Predictions of a model fitted to DFT for real and hypothetical materials

We ran ML-r2SCAN+rVV10 on non-crystalline Al0.26Te0.64Se0.1 (remark: a learned potential made the glass) and found that its ΔE_form is -0.27 eV/atom.
We ran ML-r2SCAN+rVV10 on trigonal AmCl12HfLiNa4 (P-31c) and found that its conduction-band effective mass is 24.3 mₑ.
We ran ML-r2SCAN+rVV10 on non-crystalline Nb0.58Ta0.3Ti0.12O2.44 (remark: a learned potential made the glass) and found that its density ρ is 5.13 g/cc.
When Y3Ge5 deposited on ZnO(10-10) is calculated with ML-DFT-r2SCAN, the specific interfacial energy is -2.72 J/m^2.
When the MoOs/HfO2 interface is calculated with ML-DFT-r2SCAN (remark: a learned potential made the glass; this method failed a lab check), the metal gate effective work function is 4.03 eV.
When the (100) surface of GeAlCo2 (Fm-3m) is calculated with ML-DFT-r2SCAN, the surface energy γ is 1.96 J/m^2.
When the ZnxMg1−xSe (x = 0.8125)/Ge heterojunction, coherently strained to (001)-oriented InP is calculated with ML-HSE06 + spin-orbit coupling (remark: this method failed a lab check), the conduction-band offset (Ge minus Zn0.8125Mg0.1875Se) is -0.41 eV.
When MgAlZnIn (Pmma) is calculated with ML-DFT-r2SCAN, the predicted bandgap is 0.00 eV.